Q: What does ML-r2SCAN+U+rVV10 give for FeMnBr6 (space group C2)?
A: The estimated minimum direct energy gap is 0.6 eV.

Task: estimate the ML-r2SCAN+rVV10 result for CsRbIn2I8 (space group P-42m).
Answer: estimated minimum direct energy gap 2.6 eV